Calculated results with some random noise added

formula & space group & case & functional & remark & result \\
\hline
baddeleyite-type HfO2 & - & single W atom replacing Hf as a nearest neighbour of substitutional La on the Hf site & approximate HSE06 & - & ε(+1/0) referenced to the valence band edge 3.09 eV \\
HfZrO4 & Pc & nearest-neighbor pair of a H atom at an interstitial site and Y substituting for Zr, an ordered alloy & approximate HSE06 & the host may rearrange around Y_Zr(+1) & pair binding energy for a Fermi level at the host's own trapped hole's level 0.18 eV \\
2H-AlN & - & complex of B on the Al site and Zr substituting for Al & approximate HSE06 & - & ε(+2/+1) referenced to the valence band edge 0.33 eV \\
wurtzite GaN & - & P_N substitution beside substitutional O on the N sublattice & approximate HSE06 & - & binding energy at E_F = the conduction band's bottom -0.22 eV \\
BN & - & +2 state of Mg on interstitial sites, zinc-blende & approximate r2SCAN & - & diffusion barrier (in all three dimensions) 1.18 eV \\
monoclinic ZrO2 & - & N on O's site next to Si on Zr's site & approximate HSE06 & N_O–Si_Zr(+4) has rearranged away from the named sites & (+4/+3) level measured from the valence band maximum 1.09 eV \\
α-Al2O3 & - & Ga on Al's site next to interstitial O & approximate HSE06 & - & binding energy, neutral complex from neutral partners 0.12 eV \\
SiC & F-43m & He on interstitial sites [0], 3C & approximate r2SCAN & - & diffusion barrier (in all three dimensions) 1.95 eV \\
beta-Ga2O3 & C2/m & one S atom in place of a host O atom and Li substituting for Ga on neighbouring sites & approximate HSE06 & Li_Ga–S_O(+6) may not be converged; Li_Ga–S_O(+4) has rearranged away from the named sites & +6/+4 ionization level above the VBM 0.05 eV \\